# Values estimated by a neural network for known or invented materials (not calculations)

* Ba₆O₈Sn (Fm3̄m): ML-r²SCAN α_V/3 at room temperature 12.0 ×10⁻⁶ K⁻¹
* ClF₂Rb (R3̄m): ML-r²SCAN enthalpy of formation -1.81 eV/atom
* LaCoGaN (P4/nmm): ML-r²SCAN B_0 122 GPa
* tetragonal Bi₂O₂Te(101) on tetragonal Sr₃Ti₂O₇(001): ML-r2SCAN+rVV10 (remark: this method failed a lab check) ideal work of separation (W_sep) 0.66 J m⁻²
* NaMnTlFe3Cl10 (P-1): ML-HSE06 estimated bandgap energy 3.17 eV
* Br₆CaCd₂ (P3̄1m): ML-r²SCAN B_0 17.8 GPa
* Ta11TiFe6W15 (R-3m): ML-HSEsol estimated bandgap energy 0.00 eV
* Ag₂Bi₂F₂S₃ (P1̄): ML-r²SCAN electron band mass 0.59 m_e